Estimates, from a fitted model

Just to confirm, the room-temperature ML-estimated coefficient of thermal expansion of Ce2N3Ge4 is 9 10⁻⁶ K⁻¹.

For the model, KGaTe₂ gets an ML-estimated melting temperature T_m of 1073 K.

BaSnSeS6: ML-estimated static dielectric constant ε_s = 12

In what follows, the ML-estimated lattice parameter of rhombohedral Na₄BeAs₂ (R3̄m, no. 166) is taken as 5.291 Å.